1L WSSe (Se side down) on a Fe(110) electrode / ML-r²SCAN+rVV10 with HSE06 band edges (remark: this method failed a lab check) / electron barrier 0.94 eV
Li₆NBr₃ (Ibca), Li monovacancy / ML-r²SCAN with HSE06 band edges (remark: further charges may be stable) / transition level above valence band (0/-1) 1.78 eV
Co₃N₂ (R-3c) / ML-r2SCAN meta-GGA / formation energy 0.21 eV/atom
SbBi(0001) surface (R3m) / ML-r²SCAN+D4 / surface energy 0.28 J/m2